Rough figures, taken from calculations and perturbed at random.

Result for the In₀.₆₂₅Ga₀.₃₇₅As₀.₈₇₅Sb₀.₁₂₅/In₀.₆₈₇₅Al₀.₃₁₂₅As₀.₄₃₇₅Sb₀.₅₆₂₅ interface (substrate: GaSb(001)), approximate HSE06+SOC level, conduction band offset Ec(second layer) − Ec(first layer): about 0.62 eV.
The predicted segregation energy per defect for a Σ5(310) grain boundary in Mo with O at interstitial site 1, C at interstitial site 3 and substitutional C at the tight site, using approximate r2SCAN, is about -1.8 eV.
If approximate r2SCAN (Ansatz, on a learned potential's structure, grain ang: 18, mesh ang: 32, relaxed ang: 11) is used for a Σ3(111) Mo GB with S inserted in cavity 1, the resulting segregation energy per defect is about -2.45 eV.
Approximate r2SCAN (VASP, relaxed) segregation energy E_seg from the bulk for the boron dopant replacing silicon at site 1 of atomic plane 3 (coordinated by 4 Si) at the interface between silicon and amorphous Co₀.₅₀Si₀.₅₀, sample 3: -0.22 eV.
Modelling a scandium–titanium defect pair (ScSi–TiSi) in 4H-SiC with approximate HSE06, one finds that the association energy (Sc_Si⁰ + Ti_Si⁰ -> (Sc_Si-Ti_Si)⁰, positive if bound) is about 0.05 eV.
The short answer is that the approximate HSE06 association energy (Y_Hf⁰ + Y_Hf⁺ -> (Y_Hf-Y_Hf)⁺, positive if bound) for Y on Hf's site next to Y on Hf's site in HfO2 (Pca21) (remark: the host may rearrange around Y_Hf–Y_Hf(+1); the host may rearrange around Y_Hf(+1)) is about 0.45 eV.
Going by approximate r2SCAN (Ansatz, on a learned potential's structure, coarse mesh), the segregation energy per defect for a (10-11) grain boundary in Ru with O in hole 1, in a 2-fold cell should be -0.37 eV.
At the approximate HSE06 level, the (+/-) level's depth below the conduction band minimum for an interstitial copper atom (Cuᵢ) in alpha-Al₂O₃ (remark: the host may rearrange around Cu_i(-1)) is 0.33 eV.
We report the approximate HSE06 association energy (neutral pair from neutral constituents, positive if bound) for a beryllium–zinc defect pair (BeGa–ZnGa) in beta-Ga₂O₃ as 0.07 eV.
